Estimates for ideal, clean interfaces

## I4/m Ti4O5(001) on P63/mmc Hf(10-10)
surrogate r2SCAN+rVV10 results
work of separation: 2.85 J/m²

## hexagonal NbN(10-12)/tetragonal Ba<sub>3</sub>In<sub>2</sub>O<sub>6</sub>(001) interface
surrogate r2SCAN+rVV10 results
remark: this method failed a lab check: work of separation
work of separation: 2.36 J/m²

## tetragonal MnPd(110)/rhombohedral PtTe(0001) interface
surrogate r2SCAN+rVV10 results
work of separation: 1.54 J/m²

## orthorhombic HfSi(210)/D022 NbGa<sub>3</sub>(112) interface
surrogate r2SCAN+rVV10 results
work of separation: 2.81 J/m²